# Predictions of a model fitted to DFT

ML-r2SCAN predicts that tetragonal Ba2Eu2Cu2Ti2O11 (space group P4/mmm, No. 123) has a bulk modulus −V(∂P/∂V) of 137 GPa.

ML-r2SCAN predicts that PrGa2Co2Ge2Pt5 (space group I4/mmm) has a bulk modulus −V(∂P/∂V) of 160 GPa.

ML-r²SCAN+U predicts that LaMo16O44 (space group P-421m) has a bulk modulus −V(∂P/∂V) of 100 GPa.

ML-r2SCAN gives tetragonal Mg5Ni (space group P4/mmm, No. 123) a bulk modulus −V(∂P/∂V) of 47 GPa.

ML-r2SCAN predicts that tetragonal Ti4PtCu (space group P4/mmm, No. 123) has a bulk modulus −V(∂P/∂V) of 154 GPa.

ML-r2SCAN gives Sr2PdAs6 (space group Amm2) a bulk modulus −V(∂P/∂V) of 57 GPa.

ML-r2SCAN gives monoclinic Ba8InGaP (space group C2/m, No. 12) a bulk modulus −V(∂P/∂V) of 11 GPa.

ML-r2SCAN predicts that orthorhombic Hf2CdMo (space group Immm, No. 71) has a bulk modulus −V(∂P/∂V) of 125 GPa.

ML-r2SCAN gives tetragonal ZrPtIn2 (space group P4/mmm, No. 123) a bulk modulus −V(∂P/∂V) of 125 GPa.

ML-r2SCAN predicts that orthorhombic CaSc2Ni (space group Pmc2_1, No. 26) has a bulk modulus −V(∂P/∂V) of 46 GPa.

ML-r²SCAN+U predicts that monoclinic Li5MoO5 (space group C2/m, No. 12) has a bulk modulus −V(∂P/∂V) of 100 GPa.

ML-r2SCAN gives cubic Y12Ni6Ga (space group Im-3, No. 204) a bulk modulus −V(∂P/∂V) of 59 GPa.

ML-r²SCAN+U gives orthorhombic NiGaAlO4 (space group Imma, No. 74) a bulk modulus −V(∂P/∂V) of 219 GPa.

ML-r²SCAN+U predicts that monoclinic CaBeGe2O6 (space group C2/c, No. 15) has a bulk modulus −V(∂P/∂V) of 102 GPa.

ML-r²SCAN+U gives rhombohedral MnAl2As2(PO4)6 (space group R-3, No. 148) a bulk modulus −V(∂P/∂V) of 69 GPa.

ML-r2SCAN gives orthorhombic aluminum fluoride (space group Pnma, No. 62) a bulk modulus −V(∂P/∂V) of 48 GPa.